Values estimated by a neural network for possibly hypothetical materials

Q: What does ML-r2SCAN meta-GGA give for Al$_{3}$Mo$_{2}$Sn$_{9}$ (space group P$\bar{3}$m1)?
A: The DOS at the Fermi level is 0.363 per eV per atom.